Calculated results with some random noise added

According to approximate HSE06, a pair made of magnesium replacing hafnium and nitrogen replacing oxygen (MgHf–NO) in monoclinic HfO2 has a charge-state transition level (0/3-) referenced to the VBM of 2.32 eV.
According to approximate HSE06, Ti on Ga's site next to a vacancy of O in β-Ga2O3 (C2/m) has a charge-state transition level (3+/+) referenced to the VBM of 2.5 eV.
At the approximate HSE06 level, a pair made of boron replacing silicon and boron replacing silicon (BSi–BSi) in 4H-SiC (remark: the host may rearrange around B_Si–B_Si(+2); at or just beyond a band edge in HSE06) shows a charge-state transition level (2+/0) referenced to the VBM of -0.15 eV.
According to approximate HSE06, F on O's site next to N on O's site in cubic Sc2O3 (Ia-3) has a charge-state transition level (0/-) referenced to the VBM of 5.86 eV.
According to approximate HSE06, a zirconium monovacancy (VZr) in HfZrO4 (Pc, no. 7) (ordered alloy) (remark: v_Zr can rearrange into a lower defect) has a charge-state transition level (2-/4-) referenced to the VBM of 1.83 eV.
At the approximate HSE06 level, a pair made of an aluminum monovacancy and hydrogen in an interstitial position (V_Al–H_i) in AlN shows a charge-state transition level (0/-) referenced to the VBM of 1.77 eV.
According to approximate HSE06, nitrogen replacing oxygen (NO) in zircon (ZrSiO4) has a charge-state transition level (+/0) referenced to the VBM of 1.64 eV.
At the approximate HSE06 level, a pair made of hafnium replacing silicon and zirconium replacing silicon (HfSi–ZrSi) in alpha-quartz SiO2 (P3_221, no. 154) shows a charge-state transition level (0/-) referenced to the VBM of 6.94 eV.